Estimated by a model fitted to DFT

crystal, space group, case, method, remark, result
alpha-aluminum oxide, R3̄c, Cl_O-As_O complex, ML-predicted HSE06, -, pairing energy for As_O²⁺ + Cl_O⁺ ⇌ (As_O–Cl_O)³⁺ (positive means attraction) -0.04 eV
monoclinic hafnia, P2₁/c, Se_O-Li_Hf complex, surrogate HSE06, shallow levels aren't counted, charge-state transition level (+/-) referenced to the VBM 2.4 eV
4H-silicon carbide, -, "diffusion of the Mo_C-V_C complex, +1 charge state", estimated r2SCAN, -, migration barrier 4.58 eV
wurtzite GaN, P63mc, Al on Ga's site next to interstitial Cr, ML-predicted HSE06, shallow levels aren't counted, charge-state transition level (+/0) referenced to the VBM 2.77 eV
α-quartz silica, -, Fᵢ-V_O complex, ML-HSE06, -, pairing energy for EF at the VBM (positive means attraction) 1.86 eV
Si, Fd-3m, "Mg migration by the interstitial mechanism, diamond-cubic, charge 0", ML-HSE06, -, migration barrier 1.24 eV
zinc blende boron nitride, -, "Auᵢ migration, -1 charge state", ML-predicted HSE06, -, migration barrier 2.69 eV
zinc blende gallium antimonide, F4̄3m, I_Sb-Cl_Sb complex, ML-predicted HSE06, -, pairing energy for neutral pair from neutral constituents (positive means attraction) 0.67 eV
β-silicon nitride, -, Sc_Si-C_N complex, estimated HSE06, -, pairing energy for C_N⁺ + Sc_Si⁰ ⇌ (C_N–Sc_Si)⁺ (positive means attraction) 0.53 eV
rhombohedral LAO, R3̄c, V_O-Zr_Al complex, estimated HSE06, -, pairing energy for Zr_Al⁺ + V_O⁺ ⇌ (Zr_Al–V_O)²⁺ (positive means attraction) -0.07 eV
Si2N2O, Cmc21, vacancy of N next to interstitial Fe, surrogate HSE06, shallow levels aren't counted, charge-state transition level (0/-) referenced to the VBM 4.21 eV
bixbyite indium(III) oxide, Ia3̄, Nᵢ-S_O complex, ML-estimated HSE06, -, pairing energy for S_O²⁺ + Nᵢ⁺ ⇌ (S_O–Nᵢ)³⁺ (positive means attraction) 0.43 eV